Approximate values: calculated results with some random noise added.

The energy relative to the main interface site (in place of Al, in the second atomic layer of Al0.25Ga0.75As) that approximate r2SCAN assigns to Al- or Ga-site Mn at the Al0.25Ga0.75As-on-GaAs(001) interface (1.56 × 10¹⁴ atoms per square centimeter) is about 0.0 eV.
Estimated upper bound on the migration barrier (within the (0 1 0) plane) for interstitial Fe diffusion in hafnium oxide (Pca2_1, polar orthorhombic, net charge 0, unpaired electrons: 2) (approximate r2SCAN): 1.5 eV.
The approximate r2SCAN binding energy (positive if they attract) (La_Hf(0) + La_Hf(0) → La_Hf–La_Hf(0)) for a La–La defect pair (La_Hf–La_Hf) in monoclinic hafnium oxide (P2_1/c) (remark: the host may rearrange around La_Hf–La_Hf(0)) is 0.55 eV.
As for a N–O defect pair (N_As–O_As) in ZB gallium arsenide, the lowest energy found relative to the nearest pair (charge +1, 5.67 Å apart) with approximate r2SCAN comes out at about 0.15 eV.
Note on a S–Ga defect pair (S_O–Ga_i) in beta-gallium oxide (C2/m): metastable transition level above valence band (+2/+1) with approximate HSE06 is about 3.72 eV.
Within the approximate r2SCAN+rVV10 approximation, the work of separation for the MoP(0001)/Zr5Al3C(0001) interface takes the value about 4.42 J/m².
The approximate r2SCAN functional places the lowest energy found relative to the nearest pair (charge +1, 3.61 Å apart) for a F–Mg defect pair (F_C–Mg_Si) in 4H-silicon carbide (P6_3mc) at 1.83 eV.
Q: What is the approximate r2SCAN upper bound on the migration barrier (in all three dimensions) for interstitial Sn diffusion in germanium dioxide (P4_2/mnm, rutile, net charge +4)? A: 2.7 eV.
Result for the MgSSe (Se fraction 0.875)/InAsP (P fraction 0.4375) interface (substrate: CdS0.4375Se0.5625(110)) (remark: this method failed a lab check: barrier for electrons), approximate HSE06 with spin–orbit coupling level, electron barrier from the first layer into the second: about -0.76 eV.
When I4/mmm Pt2Si(112) on Fd-3m Y2Ti2O7(110) (remark: this method failed a lab check: a barrier's change between two metals on one substrate) is treated with approximate r2SCAN+rVV10 with HSE06 band edges, the hole barrier is 3.7 eV.
The approximate HSE06 result for the binding energy (positive if they attract) (between neutral defects) of an O–S defect pair (O_C–S_C) in 4H-silicon carbide (P6_3mc) is 0.7 eV.
For a system consisting of a crystalline MoN gate on amorphous HfSiO4, with 2 interfacial O atoms per nm² (remark: a learned potential made the glass), the approximate r2SCAN unrelaxed work of separation is about 2.31 J/m².
